Estimated by a model fitted to DFT

Task: estimate the ML-HSE06 result for La occupying one Zr site paired with Sn occupying one Zr site at nearest-neighbour distance in monoclinic ZrO2 (space group P21/c).
Answer: association energy for La_Zr(+1) + Sn_Zr(0) → La_Zr–Sn_Zr(+1) 0.48 eV

Task: estimate the estimated HSE06 result for Re on Mg's site next to Te on O's site in rock-salt MgO.
Answer: binding energy (attraction positive) for Re_Mg(+1) + Te_O(0) → Re_Mg–Te_O(+1) 0.7 eV

Task: estimate the ML-predicted HSE06 result for the Be_Ge-V_Ge pair in alpha-quartz GeO2 (space group P3121).
Answer: binding energy in the neutral charge state 2.11 eV

Task: estimate the estimated HSE06 result for one Ta atom in place of a host B atom directly beside an interstitial F atom in h-BN (space group P63/mmc).
Answer: reaction energy gain for Ta_B(+1) + F_i(-1) → Ta_B–F_i(0) 2.41 eV

Task: estimate the ML-predicted HSE06 result for an extra C atom between lattice sites in the first coordination shell of a single P atom replacing Ga in zinc-blende GaAs (space group F-43m).
Answer: charge-neutral pair binding energy 1.66 eV

Task: estimate the surrogate HSE06 result for Nb on Zn's site next to Si on Zn's site in wurtzite ZnO (space group P63mc).
Answer: binding energy (positive if they attract) (Nb_Zn(+1) + Si_Zn(+2) → Nb_Zn–Si_Zn(+3)) -0.92 eV

Q: What does ML-HSE06 give for Pd on Si's site next to vanadium (V, which isn't a vacancy) on Si's site in 4H-SiC (space group P63mc)?
A: The binding energy (positive if they attract) (Pd_Si(-1) + vanadium_Si(0) → Pd_Si–vanadium_Si(-1)) is 0.48 eV.

Q: What does ML-estimated HSE06 give for the nearest-neighbour configuration of In on the Al sublattice and substitutional Sn on the Al site in α-Al2O3?
A: The binding energy (Fermi level at the conduction band's bottom) is 0.1 eV.